Formula  Symmetry  Method  Result
Ge8H8CuN6O4  #14  ML-r²SCAN+rVV10  Poisson ratio 0.26
Ti4VAsS6  #42  ML-r2SCAN  least unscreened plasma energy over polarisations 1.4 eV
Tl3Y3HfSe8  #166  ML-r²SCAN + SOC  conduction spin splitting coefficient α 0.000 eV Å
Ca2Ga9Zn3  #21  ML-r2SCAN  interband ε2 (0.75 eV) 73
CsPbW3I8Cl2  #15  ML-r²SCAN+rVV10  Young's modulus 17 GPa
BaCoNiF7  #46  ML-r²SCAN+U and HSE06  largest harvesting figure 1.6 GPa
As2ScO2Se2  #2  ML-r2SCAN  hydrostatic bulk modulus 25 GPa
La3OsIr4  #65  ML-r2SCAN  density 14 g/cm³